Surrogate-model predictions

## SiC [F-43m], interstitial N diffusion, 3C, q=-1
ML-DFT-r2SCAN results
migration barrier: 2.29 eV